Formula & Method & Remark & Work of separation W_sep [J/m²] \\
\hline
Immm V3B4(001) on P63/mmc Hf(0001), fit 4 & ML-r2SCAN+rVV10 & this method failed a lab check & 4.62 \\
CsS(101) (Immm) covered by calcium oxide (100) (Fm-3m) & ML-r2SCAN+rVV10 & this method failed a lab check & 0.28 \\
ruthenium diboride (110) (Pmmn) covered by strontium oxide (100) (Fm-3m) & ML-r2SCAN+rVV10 & this method failed a lab check & 0.96 \\
lead selenide (100) (Fm-3m) covered by diiron silicide (101) (Pnma) & ML-r2SCAN+rVV10 & this method failed a lab check & 1.58 \\
barium titanate (110) (P4mm) covered by platinum(111) (Fm-3m) & ML-r2SCAN+rVV10 & this method failed a lab check & 1.20 \\
cadmium sulfide (0001)A (P6_3mc) covered by trinickel boride (010) (Pnma) & ML-r2SCAN+rVV10 & this method failed a lab check & 2.45 \\
YCuO2(11-22) (P6_3/mmc) covered by silicon disulfide (100) (Ibam), coincidence cell 2 & ML-r2SCAN+rVV10 & this method failed a lab check & 0.42 \\
titanium nitride (100) (Fm-3m) covered by zirconium dodecaboride (100) (Fm-3m) & ML-r2SCAN+rVV10 & this method failed a lab check & 2.38 \\
molybdenum trioxide (100) (Pnma) covered by aluminum carbide (0001) (R-3m) & ML-r2SCAN+rVV10 & this method failed a lab check & 0.89 \\
ruthenium(0001) (P6_3/mmc) covered by ditantalum nitride (0001) (P-31m), coincidence cell 2 & ML-r2SCAN+rVV10 & this method failed a lab check & 6.44 \\
calcium chromate (100) (I4_1/amd) covered by potassium(110) (Im-3m) & ML-r2SCAN+rVV10 & this method failed a lab check & 1.16 \\
Cu2CdSnTe4(001) (I-42m) covered by calcium titanate (100) (Pnma) & ML-r2SCAN+rVV10 & this method failed a lab check & 0.47 \\
MgTe2O5(110) (Pbcn) covered by zinc silicon nitride (010) (Pna2_1), coincidence cell 2 & ML-r2SCAN+rVV10 & this method failed a lab check & 1.34 \\
magnesium orthosilicate (100) (Pnma) covered by germanium selenide (100) (Pnma) & ML-r2SCAN+rVV10 & this method failed a lab check & 0.55 \\
R-3m BaGeF6(11-20) on P-421m SrTe3(100) & ML-r2SCAN+rVV10 & this method failed a lab check & 0.30 \\
germanium monosulfide (100) (Pnma) covered by strontium(10-10) (P6_3/mmc) & ML-r2SCAN+rVV10 & this method failed a lab check & 1.42 \\
potassium magnesium fluoride (100) (Pm-3m) covered by trinickel diselenide (10-11) (R32) & ML-r2SCAN+rVV10 & this method failed a lab check & 0.38 \\
Sb2AsS2(20-1) (C2/m) covered by copper gallium oxide (01-12) (R-3m) & ML-r2SCAN+rVV10 & this method failed a lab check & 0.50 \\
P63/mmc Ti2AlC(0001) on I4/mcm Mo2B(001), fit 4 & ML-r2SCAN+rVV10 & this method failed a lab check & 5.44 \\
thulium oxysulfide (0001) (P-3m1) covered by cadmium selenide (10-10) (P6_3mc) & ML-r2SCAN+rVV10 & this method failed a lab check & 0.46 \\
indium phosphide (110) (F-43m) covered by RbHoSe2(0001) (R-3m) & ML-r2SCAN+rVV10 & this method failed a lab check & 0.26 \\
aluminum(111) (Fm-3m) covered by titanium monoselenide (10-10) (P6_3/mmc) & ML-r2SCAN+rVV10 & this method failed a lab check & 1.10 \\
zirconia(110) (Fm-3m) covered by sodium(110) (Im-3m) & ML-r2SCAN+rVV10 & this method failed a lab check & 0.86 \\
gallium antimonide (111)A (F-43m) covered by tantalum borate (110) (I4_1/amd), coincidence cell 2 & ML-r2SCAN+rVV10 & this method failed a lab check & 0.64 \\